Approximate values from a learned model for real and hypothetical materials (not calculations)

orthorhombic Y3TaO7(110) contacted by cubic Nb3Sn(111)
functional: ML-r2SCAN+rVV10 with HSE06 band edges
remark: this method failed a lab check
n-SBH: 0.80 eV

Fe2Ru2Ir (P2/m)
functional: ML-DFT (r2SCAN)
estimated band gap: 0.00 eV

AuCu2Ti2 (P42_12)
functional: ML-DFT (r2SCAN)
modulus of elasticity in shear: 62 GPa

amorphous germanium-arsenic-antimony-tellurium (29 at.% Ge, 5 at.% As, 27 at.% Sb and 39 at.% Te)
functional: ML-r2SCAN+rVV10
remark: a learned potential made the glass
ΔE_f: 0.07 eV/atom